Output of a DFT surrogate (not first-principles results).

ML-r2SCAN with hybrid band edges run on a-Y0.7Hf0.3O1.2N0.3/InGaSb2 interface (remark: a learned potential made the glass; this method failed a lab check) finished: barrier height for electrons going from InGaSb2 to Y0.7Hf0.3O1.2N0.3 = 2.52 eV
ML-r2SCAN with hybrid band edges run on a-Ta0.8Nb0.2O1.52N0.65/GaN interface (remark: a learned potential made the glass; this method failed a lab check) finished: barrier height for electrons going from GaN to Ta0.8Nb0.2O1.52N0.65 = 0.44 eV